{"compound": "K5GeSb3", "space_group": "Pnma", "system": "(1 0 1)-oriented surface", "method": "an ML model of the study of adsorption in HSE06 (starting from r2SCAN's structures)", "adsorption energy of S by HSE06 [eV]": -0.98}
{"compound": "Hf (hafnium)", "space_group": "P63/mmc", "system": "Y in dilute solid solution", "method": "ML-DFT (r2SCAN)", "heat of solution from its element [eV]": 0.64}
{"compound": "In3GdO6", "space_group": "P212121", "method": "ML-DFT (r2SCAN)", "formation energy [eV per atom]": -2.29}
{"compound": "Os2ThP2", "space_group": "C2/c", "system": "(1 1 0)-oriented surface", "method": "ML-DFT (r2SCAN)", "surface energy [J/m²]": 1.51}